Estimated by a model fitted to DFT

* zinc-blende CdTe, 0 state of Si_Cd bound to a nearest-neighbour Cd vacancy: surrogate r2SCAN diffusion barrier 1.88 eV
* 4H-SiC, Bi on the C site paired with a C vacancy, q = -1: surrogate r2SCAN migration enthalpy 5.43 eV
* CaF2, 0 state of the N interstitial, fluorite-type: ML-predicted r2SCAN activation energy for migration 0.65 eV
* Sc2O3 [Ia-3], +2 state of S(i), bixbyite: ML-r2SCAN migration barrier 1.55 eV